{"compound": "Ca2Al2Pb2O9", "space_group": "Pbcn", "method": "ML-r2SCAN", "shear modulus of elasticity [GPa]": 53}
{"compound": "Y2InZrO5N", "space_group": "R3m", "method": "ML-r2SCAN", "shear modulus of elasticity [GPa]": 67}
{"compound": "Ac2AgAlS5", "space_group": "Cmc21", "method": "ML-r2SCAN", "shear modulus of elasticity [GPa]": 26.9}
{"compound": "Zr2TiNbO (zirconium titanium niobium oxide)", "space_group": "P4/mmm", "method": "ML-r2SCAN", "shear modulus of elasticity [GPa]": 71}
{"compound": "Cs3Tm2BiS6O24", "space_group": "P-1", "method": "ML-r2SCAN", "shear modulus of elasticity [GPa]": 19.9}
{"compound": "ScSeI", "space_group": "Pmmn", "method": "ML-r2SCAN", "shear modulus of elasticity [GPa]": 14.0}
{"compound": "Ca2Cu6Ge5 (calcium copper germanide)", "space_group": "I4/mmm", "method": "ML-r2SCAN", "shear modulus of elasticity [GPa]": 42.4}
{"compound": "Fe15Cu17 intermetallic", "space_group": "R-3m", "method": "ML-PBEsol", "shear modulus of elasticity [GPa]": 68}
{"compound": "MoCrCoIr intermetallic", "space_group": "Pmmm", "method": "ML-r2SCAN", "shear modulus of elasticity [GPa]": 126}
{"compound": "CuPt2TiO7", "space_group": "P-1", "method": "ML-r2SCAN+U", "shear modulus of elasticity [GPa]": 76}
{"compound": "K12Ba2Na28Y9Tl27", "space_group": "P312", "method": "ML-r2SCAN", "shear modulus of elasticity [GPa]": 9.9}
{"compound": "RuV2Rh9 intermetallic", "space_group": "P4/mmm", "method": "ML-r2SCAN", "shear modulus of elasticity [GPa]": 164}